Estimates, from a fitted model

Columns: ML-estimated Young's modulus [GPa]; ML-estimated hardness [GPa]; ML-estimated bulk modulus [gigapascals]; ML-estimated heat of formation [eV per atom]; ML-estimated Debye temperature Θ_D [kelvin]
Rh0.7Mo0.3Si, 276, 10.1, 207, -0.66, 480
Ni2W3N, 396, 15.4, 372, -0.18, 410
Cu3V6Sr2O20, 79, 5.5, 66, -2.28, 380
Ba0.92Ni4Sb5.88Sn6.12, 113, 4.98, 85, -0.32, 270
Ti0.21V0.79C, 472, 34.8, 273, -0.64, 940
CrMgLi2O3, 175, 6.5, 106, -2.40, 670
Zr0.9Fe6Sn5.7Ge0.3, 166, 6.2, 119, -0.14, 350
H8Cu5, 78, 3.04, 68, 0.14, 400
Ca0.7La0.3FeAs2, 110, 4.56, 73, -0.77, 300
AgGaCdSe3, 46.4, 1.68, 53, -0.58, 190
Ti0.486Zr0.054Ta0.22V0.24C, 474, 33.3, 264, -0.81, 740
K3YbGe2O7, 86, 5.1, 68, -2.45, 360
Ti0.6Zr0.4B2, 551, 24.5, 241, -1.08, 1100
Ta0.6Mn2.4 [P6_3/mmc, hexagonal], 239, 8.9, 166, -0.10, 400
Y0.96Ca0.04CrO3, 260, 13.7, 201, -3.21, 600
Cu2La0.01Ge0.99Se3, 63, 2.59, 60, -0.30, 250